Estimated by a model fitted to DFT

estimated r2SCAN+rVV10 gives Cs2PtC2 (10-10)/NiSi3P4 (101) a work of separation of 0.75 J m-2.
estimated r2SCAN+rVV10 gives F-43m AlAs(110) on Cc Cu2GeSe3(010) a work of separation of 1.6 J m-2.
estimated r2SCAN+rVV10 predicts that Ir (110)/AlP (110) (remark: this method failed a lab check: work of separation) has a work of separation of 3.96 J m-2.
estimated r2SCAN+rVV10 gives Ta3Al2C (110)/Ge (110) (remark: this method failed a lab check: work of separation) a work of separation of 3.08 J m-2.
estimated r2SCAN+rVV10 gives Zr5Si3 (10-10)/Sb2Se3 (100) (remark: this method failed a lab check: work of separation) a work of separation of 2.7 J m-2.
estimated r2SCAN+rVV10 predicts that WB (001)/NaI (110) (remark: this method failed a lab check: work of separation) has a work of separation of 0.56 J m-2.
estimated r2SCAN+rVV10 gives Pnma ZrPtGe(101) on P63/mmc BaAgSb(10-12) (remark: this method failed a lab check: work of separation) a work of separation of 1.53 J m-2.
estimated r2SCAN+rVV10 predicts that Cu (110)/BaHfN2 (001) (remark: this method failed a lab check: work of separation) has a work of separation of 1.09 J m-2.
estimated r2SCAN+rVV10 gives AuZn (111)/CaAg (001) a work of separation of 2.29 J m-2.
estimated r2SCAN+rVV10 gives hexagonal CdSe (0001)A/Fe2O3 (0001) a work of separation of 0.92 J m-2.
estimated r2SCAN+rVV10 gives RuB2 (100)/RuO2 (101) a work of separation of 3.42 J m-2.
estimated r2SCAN+rVV10 predicts that VTc (110)/TmIn3 (110) has a work of separation of 2.84 J m-2.
estimated r2SCAN+rVV10 predicts that ZrN (100)/Ta (110) has a work of separation of 3.4 J m-2.
estimated r2SCAN+rVV10 predicts that LiGa (100)/Ta4N5 (001) has a work of separation of 1.89 J m-2.
estimated r2SCAN+rVV10 predicts that CaSnF6 (11-20)/LuNiSb (110) has a work of separation of 1.25 J m-2.
estimated r2SCAN+rVV10 gives ZrIr3 (111)/Ti (10-10) a work of separation of 5.24 J m-2.